{"compound": "film of Mg₃Ba on amorphous hafnium oxide, with 7 O/nm² at the interface", "method": "ML-DFT (r2SCAN)", "remark": "a learned potential made the glass; this method failed a lab check", "eWF [eV]": 3.31}
{"compound": "RePb on amorphous SiO2", "method": "ML-DFT (r2SCAN)", "remark": "a learned potential made the glass; this method failed a lab check", "eWF [eV]": 3.94}
{"compound": "largely disordered Al3Pb on amorphous ZrO2", "method": "ML-DFT (r2SCAN)", "remark": "a learned potential made the glass; this method failed a lab check", "eWF [eV]": 3.64}
{"compound": "film of crystalline VWN₂ on amorphous alumina", "method": "ML-DFT (r2SCAN)", "remark": "a learned potential made the glass; this method failed a lab check", "eWF [eV]": 3.79}
{"compound": "PtTl on amorphous Al2O3", "method": "ML-DFT (r2SCAN)", "remark": "a learned potential made the glass; this method failed a lab check", "eWF [eV]": 4.10}
{"compound": "crystalline Mo3Nb on amorphous ZrO2", "method": "ML-DFT (r2SCAN)", "remark": "a learned potential made the glass; this method failed a lab check", "eWF [eV]": 3.90}
{"compound": "Al3Ca on amorphous SiO2", "method": "ML-DFT (r2SCAN)", "remark": "a learned potential made the glass; this method failed a lab check", "eWF [eV]": 3.13}
{"compound": "film of crystalline HfMoC₂ on amorphous hafnium oxide, with 2 O/nm² at the interface", "method": "ML-DFT (r2SCAN)", "remark": "a learned potential made the glass; this method failed a lab check", "eWF [eV]": 4.22}
{"compound": "film of OsIr on amorphous zirconia", "method": "ML-DFT (r2SCAN)", "remark": "a learned potential made the glass; this method failed a lab check", "eWF [eV]": 4.65}
{"compound": "film of Ca₃Au on amorphous alumina", "method": "ML-DFT (r2SCAN)", "remark": "a learned potential made the glass; this method failed a lab check", "eWF [eV]": 3.30}
{"compound": "Ru3Ir on amorphous Al2O3 with 7 O/nm² between them", "method": "ML-DFT (r2SCAN)", "remark": "a learned potential made the glass; this method failed a lab check", "eWF [eV]": 6.11}
{"compound": "Ca3Ba on amorphous SiO2", "method": "ML-DFT (r2SCAN)", "remark": "a learned potential made the glass; this method failed a lab check", "eWF [eV]": 2.90}
{"compound": "film of IrPb on amorphous hafnium oxide", "method": "ML-DFT (r2SCAN)", "remark": "a learned potential made the glass; this method failed a lab check", "eWF [eV]": 4.22}
{"compound": "Cd3Ru on amorphous HfO2 with 7 O/nm² between them", "method": "ML-DFT (r2SCAN)", "remark": "a learned potential made the glass; this method failed a lab check", "eWF [eV]": 4.92}
{"compound": "film of Ti₃Ba on amorphous zirconia", "method": "ML-DFT (r2SCAN)", "remark": "a learned potential made the glass; this method failed a lab check", "eWF [eV]": 3.55}
{"compound": "film of largely disordered Tl₃Zr on amorphous hafnium silicate, with 7 O/nm² at the interface", "method": "ML-DFT (r2SCAN)", "remark": "a learned potential made the glass; this method failed a lab check", "eWF [eV]": 4.60}
{"compound": "film of largely disordered thallium on amorphous alumina", "method": "ML-DFT (r2SCAN)", "remark": "a learned potential made the glass; this method failed a lab check", "eWF [eV]": 3.75}
{"compound": "film of WMg on amorphous alumina", "method": "ML-DFT (r2SCAN)", "remark": "a learned potential made the glass; this method failed a lab check", "eWF [eV]": 3.39}
{"compound": "film of TiSn on amorphous alumina", "method": "ML-DFT (r2SCAN)", "remark": "a learned potential made the glass; this method failed a lab check", "eWF [eV]": 4.08}
{"compound": "film of crystalline IrPdC₂ on amorphous alumina, with 4.5 O/nm² at the interface", "method": "ML-DFT (r2SCAN)", "remark": "a learned potential made the glass; this method failed a lab check", "eWF [eV]": 4.93}
{"compound": "Sb3Si on amorphous ZrO2 with 4.5 O/nm² between them", "method": "ML-DFT (r2SCAN)", "remark": "a learned potential made the glass; this method failed a lab check", "eWF [eV]": 4.48}
{"compound": "film of crystalline Ta₃NbN₄ on amorphous hafnium oxide", "method": "ML-DFT (r2SCAN)", "remark": "a learned potential made the glass; this method failed a lab check", "eWF [eV]": 4.62}
{"compound": "film of Ba₃Sb on amorphous silica", "method": "ML-DFT (r2SCAN)", "remark": "a learned potential made the glass; this method failed a lab check", "eWF [eV]": 2.79}
{"compound": "ZrTi on amorphous Al2O3 with 7 O/nm² between them", "method": "ML-DFT (r2SCAN)", "remark": "a learned potential made the glass; this method failed a lab check", "eWF [eV]": 3.50}
{"compound": "film of crystalline hafnium nitride on amorphous alumina, with 2 O/nm² at the interface", "method": "ML-DFT (r2SCAN)", "remark": "a learned potential made the glass; this method failed a lab check", "eWF [eV]": 3.49}
{"compound": "film of Bi₃Ba on amorphous hafnium silicate", "method": "ML-DFT (r2SCAN)", "remark": "a learned potential made the glass; this method failed a lab check", "eWF [eV]": 3.73}
{"compound": "film of Mg₃Au on amorphous hafnium oxide", "method": "ML-DFT (r2SCAN)", "remark": "a learned potential made the glass; this method failed a lab check", "eWF [eV]": 3.33}
{"compound": "film of W₃Pb on amorphous alumina, with 4.5 O/nm² at the interface", "method": "ML-DFT (r2SCAN)", "remark": "a learned potential made the glass; this method failed a lab check", "eWF [eV]": 4.68}
{"compound": "film of Pb₃Ir on amorphous alumina, with 4.5 O/nm² at the interface", "method": "ML-DFT (r2SCAN)", "remark": "a learned potential made the glass; this method failed a lab check", "eWF [eV]": 4.66}
{"compound": "film of crystalline Ru₃Ta on amorphous alumina", "method": "ML-DFT (r2SCAN)", "remark": "a learned potential made the glass; this method failed a lab check", "eWF [eV]": 4.50}
{"compound": "film of Lu₃Os on amorphous zirconia", "method": "ML-DFT (r2SCAN)", "remark": "a learned potential made the glass; this method failed a lab check", "eWF [eV]": 3.56}
{"compound": "film of crystalline Zr₃MoC₄ on amorphous zirconia, with 4.5 O/nm² at the interface", "method": "ML-DFT (r2SCAN)", "remark": "a learned potential made the glass; this method failed a lab check", "eWF [eV]": 3.64}